Estimates, from a fitted model

Columns: ML-estimated band gap [electronvolts]; ML-estimated heat conductivity [W/(m K)]; ML-estimated volume per atom [Å³]; ML-estimated formation enthalpy [eV/atom]; ML-estimated bulk modulus B [GPa]
LuB(SbO$_4$)$_2$ = 3.54 5.3 11.80 -2.3 139
CdS$_{0.59}$Te$_{0.41}$ = 1.63 2.72 28.3 -0.64 53
K$_3$Na$_{10}$Ge$_2$Sb$_7$ = 0.87 0.87 31.2 -0.46 20.7
RbCe2AgO4 = 2.53 1.91 17.84 -2.8 77
ZrSe$_{0.05}$O$_{1.95}$ = 4.91 5.8 11.62 -3.8 182
HoTlO$_3$ = 2.59 3.83 14.29 -2.4 152
Nb$_2$GaSe$_4$ = 0.35 1.66 21.8 -0.9 73
Mg0.57Fe0.43GeN2 = 2.35 11.0 11.70 -0.53 162